Learned estimates of DFT results for known or invented materials:

ML-HSE06 predicts that AcAsSnO6 in Pnc2 has an estimated band-gap energy of 4.40 eV. ML-r²SCAN predicts that the Va_Ga⁰ defect in GaLa2N3 in C2/c (Ga-rich) has an E_f of 4.61 eV. ML-r2SCAN+rVV10 gives Ba2BiMnS5 in Cmc21 (remark: without LO-TO splitting) a top zone-centre optical mode of 363 cm^-1. ML-r2SCAN+U+rVV10 predicts that Hf12H18MnO14S2 in P-1 has an estimated band-gap energy of 2.02 eV. ML-LDA predicts that the (111) surface plane of SnPd3 in Pm-3m has a γ_surf of 1.54 J/m^2. ML-r²SCAN predicts that Co3AuCu4Sr2 in P-4m2 has a plasma frequency of 2.88 eV. ML-DD-r2SCANH with spin-orbit coupling gives NbNaTe2 in P1 an estimated band-gap energy of 0.73 eV. ML-r2SCAN+rVV10 gives amorphous Zr47Si23Fe17Sr13 oxide (remark: a learned potential made the glass) a ΔEf of -3.27 eV per atom. an ML model of a dielectric-dependent hybrid+SOC predicts that β-(Al0.375Ga0.625)2O3/β-Al0.75In0.5Ga0.75O3, coherently strained to (−201)-oriented β-AlGaO3 (remark: this method failed a lab check) has a conduction band offset of β-Al0.75In0.5Ga0.75O3 with respect to β-Al0.75Ga1.25O3 of -0.52 eV. ML-r²SCAN predicts that K3ZrSi3Sn2Pt2 in P2 has an estimated band-gap energy of 0.00 eV. ML-r2SCAN+rVV10 with HSE06 band edges gives R-3c Fe2O3(01-12)/Pmmn CrSBr(001) a valence band offset of Fe2O3 with respect to CrSBr of 0.19 eV. ML-r2SCAN with hybrid band edges gives the InGaP2/Pt0.8Nb0.2O2.1 interface (remark: a learned potential made the glass; this method failed a lab check) a CBO (Pt0.8Nb0.2O2.1 relative to InGaP2) of 0.82 eV. ML-r²SCAN predicts that a neutral Lu vacancy in Lu28Cu2O41 in P-1 (Lu-rich) has an E_f of 6.23 eV. ML-r2SCAN and HSE06 predicts that Cs10V4Se9O3 in P1 has an ε_inf of 3.73. an ML model of the study of a defect (r2SCAN+rVV10, against HSE06's band edges) predicts that the S_i defect in In8S9 in P2/c (remark: further charges may be stable) has an E_f(defect) at EF = (EV + EC)/2 for the most favorable chemical potentials of 1.25 eV. ML-r2SCAN+rVV10 with HSE06 band edges gives the Cr_Sn defect in SnAg2Se2Te in Cmc2_1 (defect formation energy minimized over growth conditions) (remark: further charges may be stable) a formation energy with the Fermi level at midgap of 1.17 eV.